Rough figures, taken from calculations and perturbed at random

[approximate HSE06] monoclinic HfO2 (P21/c), Ti on Hf's site next to a vacancy of O: (-/0) CTL below the CBM = 1.48 eV
[approximate HSE06] monoclinic ZrO2, nearest-neighbor Ca_Zr–Al_Zr pair (remark: the host may rearrange around Al_Zr–Ca_Zr(-1)): (3-/-) CTL above the VBM = 2.18 eV